README: all listed values are machine-learned estimates of what the stated method would give and should not be cited as calculations or measurements. Some random noise has been added.

Going by estimated HSE06, the pairing energy (isolated neutral defects minus neutral pair, positive if bound) for a defect pair in WS2 (P63/mmc) with Re at a site normally held by W next to the Mn_W substitutional defect should be 0.5 eV.
Entry for a complex of Pt on the Ga sublattice and vanadium on the Ga sublattice at nearest-neighbour separation in zinc-blende GaP: estimated HSE06 pair stabilization energy (energy saved by combining two neutral defects into a neutral complex) = about 0.3 eV.
The short answer is that the estimated HSE06 binding energy (drop in energy from two distant neutral defects to one neutral pair) for substitutional Ge on the B site next to a vacancy left by a missing B atom in zinc-blende BAs is 1.68 eV.
The estimated HSE06 binding energy (energy released when two neutral defects form a neutral pair) for Sn substituting for Si immediately neighbouring interstitial Pt in Si2N2O (Cmc21) is 1.60 eV.
In this work, the complex binding energy (sum of the two neutral formation energies minus that of the neutral pair) for monolayer MoSe2 with a single Cu adatom sitting right next to one Li atom adsorbed on the sheet at the estimated HSE06 level is 1.1 eV.
For a defect pair in zinc-blende InP with substitutional Ca on the In site next to S on the P sublattice, the neutral-pair binding energy at the estimated HSE06 level of theory is 2.03 eV.
If estimated HSE06 is used for a defect pair in wurtzite BeO with an interstitial Ta atom next to one N atom in an interstitial position, the resulting defect-pair binding energy (all species neutral, positive for attraction) is 7.0 eV.
The estimated HSE06 number for the defect binding energy (pair and separate parts all uncharged, positive means bound) of a complex of Ba occupying one Ge site and interstitial B at nearest-neighbour separation in GeO2 (P42/mnm) is 5.44 eV.
The estimated HSE06 prediction for the pairwise binding energy of the first-neighbour pair formed by Pt at a site normally held by Al and Zn at a site normally held by Al in LaAlO3 (R-3c) (remark: all defects neutral) is 1.0 eV.
The estimated HSE06 result for the defect binding energy (pair and separate parts all uncharged, positive means bound) of one Ge atom in place of a host Al atom in the first coordination shell of a single Hf interstitial in LaAlO3 is 0.8 eV.
When a defect pair in orthorhombic Si2N2O with a single vanadium interstitial next to the P_Si substitutional defect is treated with estimated HSE06, the pair binding strength (energy by which the neutral pair lies below its separate neutral constituents) is 1.2 eV.
